Estimates, from a fitted model

# ML-estimated Debye temperature θ_D [K]; ML-estimated bulk modulus [GPa]; ML-estimated hardness [HV]
SrNi2S9, 290 36 321
B$_{1.8}$Dy$_{0.2}$O$_{3}$, 610 90 1063
Li$_{3}$SbO$_{8}$, 490 66 261
Mn$_{3}$SiN, 510 140 938
Sn2Pb, 150 46 82
Mn$_{2}$HfC$_{10}$Br$_{2}$O$_{10}$ [P2$_{1}$/c], 260 30 331
ScFeC2, 590 180 1137
Li$_{0.88}$Nb$_{3}$O$_{0.5}$N$_{3.5}$ [P6$_{3}$/mcm], 470 230 1575
CrBi, 200 58 184
Y$_{3}$Ge$_{13}$Br$_{4}$, 250 44 340
ErB2Pd, 400 170 1245
Ti2Sb, 270 110 512
LaCu4P12, 460 90 763
EuCa$_{4}$Ni$_{2}$N$_{4}$, 360 80 588
TlAs, 170 49 130
Ba$_{0.92}$Ni$_{4}$Sn$_{7.15}$Sb$_{4.85}$, 260 80 484